Machine-learning estimates, not calculations

compound & functional & remark & result \\
\hline
I41md TaP(001) on P6/mmm HfB2(11-20) & ML-r2SCAN+rVV10 & - & separation work 5.35 J m⁻² \\
ZrC(100) [Fm$\bar{3}$m]/Rb$_2$PtC$_2$(10$\bar{1}$0) [P$\bar{3}$m1] & ML-r2SCAN+rVV10 & this method failed a lab check: work of separation & separation work 0.33 J m⁻² \\
V$_5$Si$_3$(100) [I4/mcm]/Ta$_4$N$_5$(001) [I4/m] & ML-r2SCAN+rVV10 & - & separation work 3.59 J m⁻² \\
Pt(111)/MnP-structured NiSi(111) interface & ML-r2SCAN+rVV10 & this method has passed no lab check, and failed one on pairs that react & ideal work of separation (W$_{sep}$) 4.1 J m⁻² \\
Cu$_2$SnTe$_3$(121) [Imm2]/CaPdF$_6$(01$\bar{1}$2) [R$\bar{3}$] & ML-r2SCAN+rVV10 & this method failed a lab check: work of separation & separation work 0.77 J m⁻² \\
InBO$_3$(10$\bar{1}$1) [R$\bar{3}$c]/BeF$_2$(10$\bar{1}$0) [P3$_1$21] & ML-r2SCAN+rVV10 & - & separation work 1.49 J m⁻² \\
CoSn(10$\bar{1}$0) [P6/mmm]/MgB$_4$(001) [Pnma] & ML-r2SCAN+rVV10 & this method failed a lab check: work of separation & separation work 3.23 J m⁻² \\
ScGe(010) [Cmcm]/ZrOS(110) [P2$_1$3] & ML-r2SCAN+rVV10 & this method failed a lab check: work of separation & separation work 1.48 J m⁻² \\